V3WMo3 (P21/m) by ML-DFT-r2SCAN => predicted bandgap 0.0 eV